ML estimates for known or invented materials (not first-principles results).

With ML-r²SCAN+rVV10, we obtain for C54 RuAl2(111) on a tetragonal Mo2N(001) substrate a shortest interatomic distance across the interface of 2.1 angstrom.
With ML-r²SCAN+rVV10, we obtain for body-centered cubic Mo(110) on a rhombohedral Ca2Pt3O8(0001) substrate a shortest interatomic distance across the interface of 2.0 angstrom.
With ML-r²SCAN+rVV10, we obtain for MgCu2-type YPt2(111) on a cubic NaF(100) substrate a shortest interatomic distance across the interface of 2.3 angstrom.
With ML-r²SCAN+rVV10, we obtain for SiC(111)A [F-43m] on a hexagonal Co(0001) substrate a shortest interatomic distance across the interface of 2.0 angstrom.
With ML-r²SCAN+rVV10, we obtain for C2/c Cu6Sn5(001) on I4/mmm Ba2ZrS4(001) a shortest interatomic distance across the interface of 2.2 angstrom.
Calculations on Fm-3m MgO(100) on Pm-3m Ca3SnO(110) with ML-r²SCAN+rVV10 yield a shortest interatomic distance across the interface of 2.4 angstrom.
With ML-r²SCAN+rVV10, we obtain for MAX-phase Ti2GaN(0001) on a hexagonal MoTe2(0001) substrate a shortest interatomic distance across the interface of 2.7 angstrom.
Calculations on cubic BeS(110) on a rhombohedral RbHoO2(10-11) substrate with ML-r²SCAN+rVV10 yield a shortest interatomic distance across the interface of 1.5 angstrom.
With ML-r²SCAN+rVV10, we obtain for face-centered cubic Au(111) on a rhombohedral LiRhO2(10-14) substrate a shortest interatomic distance across the interface of 2.4 angstrom.
With ML-r²SCAN+rVV10, we obtain for tetragonal NbAs(101) on a trigonal Er2O2Se(0001) substrate a shortest interatomic distance across the interface of 2.1 angstrom.
With ML-r²SCAN+rVV10, we obtain for hexagonal AlN(11-20) on a tetragonal SrWO4(112) substrate a shortest interatomic distance across the interface of 1.8 angstrom.
Calculations on monoclinic Pb2O3(100) on a cubic MgSe(100) substrate with ML-r²SCAN+rVV10 yield a shortest interatomic distance across the interface of 2.0 angstrom.
With ML-r²SCAN+rVV10, we obtain for Fm-3m ScS(100) on Fm-3m La(110), fit 3 a shortest interatomic distance across the interface of 2.9 angstrom.
With ML-r²SCAN+rVV10, we obtain for orthorhombic CoB(001) on a trigonal La2O2S(0001) substrate a shortest interatomic distance across the interface of 1.5 angstrom.
With ML-r²SCAN+rVV10, we obtain for hexagonal WN(0001) on a monoclinic BiVO4(110) substrate, lattice match 3 a shortest interatomic distance across the interface of 1.9 angstrom.
Calculations on body-centered cubic Nb(110) on a cubic ScPtSb(100) substrate with ML-r²SCAN+rVV10 yield a shortest interatomic distance across the interface of 2.6 angstrom.
Calculations on I41md NbAs(101) on I4/mmm BaO2(001) with ML-r²SCAN+rVV10 yield a shortest interatomic distance across the interface of 1.8 angstrom.
Calculations on tetragonal Sn(101) on a cubic BAs(110) substrate with ML-r²SCAN+rVV10 yield a shortest interatomic distance across the interface of 2.3 angstrom.
With ML-r²SCAN+rVV10, we obtain for InSe(0001) [P63/mmc] on a monoclinic HfO2(11-1) substrate a shortest interatomic distance across the interface of 3.0 angstrom.
With ML-r²SCAN+rVV10, we obtain for rhombohedral Ni3S2(01-12) on a cubic Rb2Te(111) substrate, lattice match 2 a shortest interatomic distance across the interface of 2.6 angstrom.
With ML-r²SCAN+rVV10, we obtain for trigonal ZrS2(0001) on a trigonal AgScSe2(10-12) substrate a shortest interatomic distance across the interface of 2.8 angstrom.
With ML-r²SCAN+rVV10, we obtain for tetragonal Sr4As2O(001) on a HfO2(010) [Pbca] substrate a shortest interatomic distance across the interface of 2.4 angstrom.
Calculations on tetragonal Ta2Ni(211) on a tetragonal NiF2(100) substrate, lattice match 3 with ML-r²SCAN+rVV10 yield a shortest interatomic distance across the interface of 2.0 angstrom.
With ML-r²SCAN+rVV10, we obtain for rhombohedral Y2C(0001) on a monoclinic Y2SiO5(11-1) substrate a shortest interatomic distance across the interface of 2.3 angstrom.
With ML-r²SCAN+rVV10, we obtain for cubic Cs2SnCl6(100) on a monoclinic Bi2Se3O10(110) substrate, lattice match 2 a shortest interatomic distance across the interface of 3.0 angstrom.
With ML-r²SCAN+rVV10, we obtain for hexagonal Hf(10-10) on an α-CaF2(111) substrate a shortest interatomic distance across the interface of 2.2 angstrom.
With ML-r²SCAN+rVV10, we obtain for P6/mmm YSi2(10-11) on R-3m YOF(01-12), fit 2 a shortest interatomic distance across the interface of 2.0 angstrom.
Calculations on rhombohedral Ga2O3(0001) on an InSe(0001) [P63/mmc] substrate with ML-r²SCAN+rVV10 yield a shortest interatomic distance across the interface of 2.8 angstrom.
With ML-r²SCAN+rVV10, we obtain for R-3m CdCN2(01-12) on I41/amd Sn(101) a shortest interatomic distance across the interface of 2.5 angstrom.
With ML-r²SCAN+rVV10, we obtain for tetragonal Rb2HgO2(001) on a rhombohedral Al2O3(0001) substrate a shortest interatomic distance across the interface of 1.8 angstrom.
Calculations on orthorhombic YGe3(010) on a hexagonal MoS2(0001) substrate with ML-r²SCAN+rVV10 yield a shortest interatomic distance across the interface of 2.7 angstrom.
With ML-r²SCAN+rVV10, we obtain for I-43d Y2C3(100) on Pnma ScAlO3(100) a shortest interatomic distance across the interface of 2.1 angstrom.